(301)-oriented Sc5Si4 surface (Pnma, orthorhombic)
functional: ML-PBEsol
WF: 3.56 eV

Ta2O5 (Cm)
functional: ML-r2SCAN
electron effective mass m*: 1.68 m_0

Im-3m Li(110) on R-3 Y6WO12(11-20)
functional: ML-r2SCAN+rVV10 with HSE06 band edges
remark: this method failed a lab check
Schottky barrier to the conduction band: 0.36 eV

Bi3LiSr8Te3Se (P-1, triclinic)
functional: ML-r2SCAN+rVV10
predicted band gap: 1.30 eV

ScSF (Pmmn, orthorhombic)
functional: ML-r2SCAN
G: 32.6 GPa

La2H3O (Pn-3m), (111) surface
functional: ML-r2SCAN
WF: 2.43 eV

Mn2W (P63/mmc, hexagonal)
functional: ML-r2SCAN
heat of formation: 0.11 eV/atom

amorphous Cu-C-Si (30 at.% C and 5 at.% Si, balance Cu)
functional: ML-r2SCAN
remark: a learned potential made the glass; the modulus is about 15% above a fully relaxed glass's
Young modulus: 93 GPa

CuLa3SiS7 (P63, hexagonal), vanadium-on-Cu substitution, in the growth limit that most favours this defect
functional: ML-r2SCAN with HSE06 band edges
remark: further charges may be stable
E_form (EF at midgap): 0.53 eV

Ti4Mn5Si2SnGe6 (I-4m2)
functional: ML-r2SCAN
bulk modulus K: 111 GPa

Pm-3m Ti3AlN(111) on F-43m HfPdSn(110)
functional: ML-r2SCAN+rVV10
remark: this method failed a lab check
ideal work of separation: 3.86 J/m²

PdCaBC (P4/nmm, tetragonal), neutral vacant Pd site (Va_Pd), Pd-rich limit
functional: ML-r2SCAN
formation energy E_f: 1.46 eV

a-Sc0.6Ta0.4O1.9/GaN interface
functional: ML-r2SCAN with hybrid band edges
remark: a learned potential made the glass; this method failed a lab check
ΔEc (Sc0.6Ta0.4O1.9 relative to GaN): 1.62 eV

monolayer PtTe2 on NiAl(110)
functional: ML-r2SCAN+rVV10
unrelaxed work of separation W_sep: 1.08 J/m²

OCl3 (C2/m, monoclinic)
functional: ML-HSE06
predicted band gap: 2.66 eV

NbPO5 (C2), (10-1) surface
functional: ML-r2SCAN
surface formation energy: 0.81 J/m²

cubic Ni3Ge(110) on top of monoclinic NiWO4(120)
functional: ML-r2SCAN+rVV10
remark: this method failed a lab check
ideal work of separation: 1.92 J/m²

Al2Co3O6 (C2/m, monoclinic)
functional: ML-HSE06
predicted band gap: 3.86 eV

KCaPO4·6H2O (Pmn21)
functional: ML-r2SCAN
heat of formation: -1.56 eV/atom

amorphous aluminum niobium silicon oxide (Al0.43Nb0.35Si0.22O1.96)
functional: ML-r2SCAN+rVV10
remark: a learned potential made the glass
formation energy: -2.99 eV/atom

K3SbO4 (Pnma, orthorhombic)
functional: ML-HSE06
high-frequency dielectric constant ε∞: 2.52

HoLiO2 (P21/c, monoclinic)
functional: ML-DD-RSH-CAM with spin-orbit coupling
remark: 4f levels left out
predicted band gap: 7.28 eV

Ca(111)–Al2O3(0001) (corundum structure) interface
functional: ML-r2SCAN+rVV10
remark: this method failed a lab check
ideal work of separation: 1.61 J/m²

β-Al0.25In0.25Ga1.5O3/β-Al0.5Ga1.5O3 on β-AlGaO3(−201)
functional: an ML model of a dielectric-dependent hybrid with spin–orbit coupling
remark: this method failed a lab check
ΔEv (β-Al0.25In0.25Ga1.5O3 relative to β-Al0.5Ga1.5O3): 0.22 eV

Ba6Ta4TiAg2O20 (Pna21)
functional: ML-r2SCAN+U
orientation-averaged linear expansion coefficient α(300 K): 9.8 10⁻⁶/K

Mg(0001)/1L BiOI junction
functional: ML-r2SCAN+rVV10
unrelaxed work of separation W_sep: 0.25 J/m²

Si2Ge8Te7As2Se8 (C2/m), (20-1) surface
functional: ML-r2SCAN+rVV10
WF: 4.96 eV

(11-1)-oriented Tc9Fe4LuP5 surface (Pm, monoclinic)
functional: ML-r2SCAN+rVV10
WF: 4.36 eV

amorphous AlSiSrON (19.2 at.% Al, 13.8 at.% Si, 8.8 at.% Sr, 44.2 at.% O and 14 at.% N)
functional: ML-r2SCAN+rVV10
remark: a learned potential made the glass
mass density: 3.27 g cm⁻³

MgAgInS3 (R3m)
functional: ML-HSEsol
static dielectric constant κ: 9.3

amorphous Mo43Hf31K26 oxide
functional: ML-r2SCAN+rVV10
remark: a learned potential made the glass
mass density: 5.47 g cm⁻³

ErAu on top of In2AsP(001)
functional: ML-r2SCAN with HSE06 band edges
remark: this method failed a lab check; 4f levels left out
Schottky barrier to the conduction band: -0.33 eV